amorphous Ir71W29 oxide | ML-r2SCAN+rVV10 (remark: a learned potential made the glass) | Young's modulus of elasticity: 64 GPa
amorphous 48.6SiO2-35.8SnO2-15.6In2O3 (mol%) | ML-r2SCAN+rVV10 (remark: a learned potential made the glass) | Young's modulus of elasticity: 89 GPa